Crystal & Space group & Method & Result \\
\hline
Sn5GeTe4 & No. 87 & ML-r²SCAN & elastic constant (C11) 97 GPa \\
Ag3SnF8 & No. 21 & ML-r²SCAN & density 4.96 g/cm³ \\
Bi2MgPdO6 & No. 14 & ML-r²SCAN & vibrational free energy (50 K) 58.7 meV/atom \\
Zr4NbZn3 & P4/mmm & ML-r²SCAN & reflectance (dip in reflectance) 49.7 % \\
TiPd5Au4 & No. 123 & ML-r²SCAN & least unscreened plasma energy over polarisations 3.31 eV \\
Fe5RuPt2 & C2/c & ML-r²SCAN & volume 13.4 Å³/atom \\
Mn8Zn4CSN2 & No. 164 & ML-r²SCAN & formation energy with spin-orbit coupling -0.32 eV/atom \\
Sr3Er2Sb4 & Cmcm & ML-r²SCAN & cohesive energy 3.96 eV/atom \\